Learned estimates of DFT results for possibly hypothetical materials (not simulated directly).

Q: What does ML-r2SCAN+rVV10 give for amorphous 57.5In2O3·23.6SiO2·18.9SnO2 (remark: a learned potential made the glass)?
A: The modulus of elasticity in tension is 103 GPa.

Task: estimate the ML-r2SCAN result for amorphous Fe58Hf20B22 (remark: a learned potential made the glass; the modulus is about 15% above a fully relaxed glass's).
Answer: modulus of elasticity in tension 155 GPa

Task: estimate the ML-r2SCAN+rVV10 result for amorphous Hf0.53Ga0.47O0.706N0.706 (remark: a learned potential made the glass).
Answer: modulus of elasticity in tension 144 GPa

Task: estimate the ML-r2SCAN+rVV10 result for amorphous Si0.58Ca0.42O0.486N0.729 (remark: a learned potential made the glass).
Answer: modulus of elasticity in tension 120 GPa

Q: What does ML-r2SCAN+rVV10 give for amorphous 76.8ZnO·17.9GeO2·5.3In2O3 (remark: a learned potential made the glass)?
A: The modulus of elasticity in tension is 89 GPa.

Task: estimate the ML-r2SCAN+rVV10 result for amorphous La62Nb26Hf12 oxide (remark: a learned potential made the glass).
Answer: modulus of elasticity in tension 85 GPa

Task: estimate the ML-r2SCAN result for amorphous Mo48W40Si12 (remark: a learned potential made the glass; the modulus is about 15% above a fully relaxed glass's).
Answer: modulus of elasticity in tension 206 GPa

Q: What does ML-r2SCAN+rVV10 give for amorphous Si80S20 (remark: a learned potential made the glass)?
A: The modulus of elasticity in tension is 76 GPa.

Q: What does ML-r2SCAN+rVV10 give for amorphous W16Se44S40 (remark: a learned potential made the glass)?
A: The modulus of elasticity in tension is 18.5 GPa.

Task: estimate the ML-r2SCAN+rVV10 result for amorphous Si0.64B0.27Al0.09O0.929N0.594 (remark: a learned potential made the glass).
Answer: modulus of elasticity in tension 115 GPa

Q: What does ML-r2SCAN+rVV10 give for amorphous 73.4SiO2·26.6Ta2O5 (remark: a learned potential made the glass)?
A: The modulus of elasticity in tension is 71 GPa.

Task: estimate the ML-r2SCAN+rVV10 result for amorphous Zr51Te19S30 (remark: a learned potential made the glass).
Answer: modulus of elasticity in tension 80 GPa